Output of a DFT surrogate for possibly hypothetical materials (not calculations):

Compound & Symmetry & Theory & Hole mass [m_e] \\
\hline
tetragonal HgCdCa2Se4 & No. 121 & ML-r2SCAN+rVV10 & 1.64 \\
orthorhombic Cs2PdSe2 & No. 72 & ML-r2SCAN+rVV10 & 1.47 \\
Rb2Zr(AsO4)2 & P-3 & ML-r2SCAN & 16.7 \\
monoclinic TiSn4CN4O2 & No. 6 & ML-r2SCAN & 0.86 \\
RbMgI3 & P63/mmc & ML-r2SCAN+rVV10 & 1.11 \\
orthorhombic BaSc2S4 & No. 62 & ML-r2SCAN+rVV10 & 0.83 \\
triclinic Ca8(OH)14Te·H2O & No. 1 & ML-r2SCAN+rVV10 & 7.9 \\
cubic Zn6PtO8 & No. 225 & ML-r2SCAN & 1.58 \\
orthorhombic Cs2ZrTeS2 & No. 63 & ML-r2SCAN+rVV10 & 0.74 \\
rhombohedral K3Sc3TiS8 & No. 166 & ML-r2SCAN & 0.63 \\
Ba5N2S2 & P21/c & ML-r2SCAN+rVV10 & 2.45 \\
trigonal CaMg2SbAs & No. 156 & ML-r2SCAN+rVV10 & 0.47 \\
triclinic LaNb6Fe6RhO24 & No. 2 & ML-r2SCAN & 24.3 \\
monoclinic Gd2GeI2 & No. 8 & ML-r2SCAN+rVV10 & 1.03 \\
triclinic NbTeSeI2 & No. 2 & ML-r2SCAN+rVV10 & 1.98 \\
trigonal CsScMgI6 & No. 149 & ML-r2SCAN+U+rVV10 & 2.60 \\
NaTlCd2O4 & I4/mmm & ML-r2SCAN & 1.05 \\
monoclinic Cs3Ta2Ni3S8 & No. 5 & ML-r2SCAN+rVV10 & 9.7 \\
K2SnAs2S6 & P-3 & ML-r2SCAN & 2.09 \\
monoclinic Zr2CrO4(IO3)2·H2O & No. 14 & ML-r2SCAN & 14.1 \\
monoclinic KUBS4 & No. 11 & ML-r2SCAN & 5.1 \\
tetragonal Cs4BiSbCl12 & No. 123 & ML-r2SCAN+rVV10 & 1.85 \\
hexagonal NaCaP3O9 & No. 188 & ML-r2SCAN & 4.5 \\
monoclinic Y7Bi3O10Cl10 & No. 6 & ML-r2SCAN & 2.77 \\